Learned estimates of DFT results for materials that may not exist

Calculations on β-Mg2Si (111) (from the bulk band edges) with ML-DFT-r2SCAN yield a conduction band minimum below the vacuum level of 2.8 eV.
With ML-DFT-HSE06, we obtain for the (100) surface of magnesium indium telluride (Mg3In4Te9) (space group C2, #5) (from the bulk band edges) a conduction band minimum below the vacuum level of 4.3 eV.
With ML-DFT-HSE06, we obtain for the (11-1) surface of Li11ZrSb5 (space group Cm) (from the bulk band edges) a conduction band minimum below the vacuum level of 2.9 eV.
With ML-DFT-HSE06, we obtain for MgAu2GeS4 (001) (space group I-42m, #121) (from the bulk band edges) a conduction band minimum below the vacuum level of 4.1 eV.
Calculations on TiSbO3 (10-11) (space group R3c, #161) (from the bulk band edges) with ML-r²SCAN+U yield a conduction band minimum below the vacuum level of 3.4 eV.
With ML-DFT-r2SCAN, we obtain for the (31-1) surface of calcium sulfide (CaS) (space group C2/m, #12) (from the bulk band edges) a conduction band minimum below the vacuum level of 2.2 eV.
With ML-DFT-r2SCAN, we obtain for the (0001) surface of yttrium chromium sulfide (YCrS3) (space group R-3, #148) (from the bulk band edges) a conduction band minimum below the vacuum level of 5.5 eV.
With ML-DFT-r2SCAN, we obtain for the (010) surface of TmWO4Br (space group P-1) (from the bulk band edges) (remark: 4f levels left out) a conduction band minimum below the vacuum level of 4.7 eV.
Calculations on the (010) surface of copper cadmium tin selenide (Cu2CdSnSe4) (space group Pnma, #62) (from the bulk band edges) with ML-DFT-HSE06 yield a conduction band minimum below the vacuum level of 4.9 eV.
With ML-DFT-HSE06, we obtain for the (0001) surface of barium scandium tungsten oxide (Ba6Sc2W3O18) (space group R-3m, #166) (from the bulk band edges) a conduction band minimum below the vacuum level of 1.4 eV.
With ML-DFT-HSE06, we obtain for CoTi2O2(VO4)2 (100) (space group P2_1/c, #14) (from the bulk band edges) a conduction band minimum below the vacuum level of 5.3 eV.
With ML-DFT-r2SCAN, we obtain for the (10-1) surface of strontium gallium niobium oxide (Sr2GaNbO6) (space group P2_1/c, #14) (from the bulk band edges) a conduction band minimum below the vacuum level of 2.8 eV.